Compound	Method	Interface energy [J m-2]
HfPt3 on GaSb(001)	ML-DFT (r2SCAN)	0.9
Ti5Si3/GaSb (001) interface	ML-DFT (r2SCAN)	0.9
IrGa/3C-SiC (110) interface	ML-DFT (r2SCAN)	1.2
HfSi/ZnO (10-10) interface	ML-DFT (r2SCAN)	-1.1
ScAg4/CdS (10-10) interface	ML-DFT (r2SCAN)	-0.5
NbGa3/Cd2SeTe (110) interface	ML-DFT (r2SCAN)	1.2
Hf2Pd on CdS(000-1)	ML-DFT (r2SCAN)	-0.7
Mg2Er/Si (001) interface, with segregated Mo	ML-DFT (r2SCAN)	0.0
Gd3Si5/β-Ga2O3 (001) interface	ML-DFT (r2SCAN)	-2.1
TiIr/GaN (000-1) interface	ML-DFT (r2SCAN)	0.3
Mg3La on AlGaN2(0001)	ML-DFT (r2SCAN)	0.1
V2AlC on α-Ga2O3(11-20)	ML-DFT (r2SCAN)	-2.7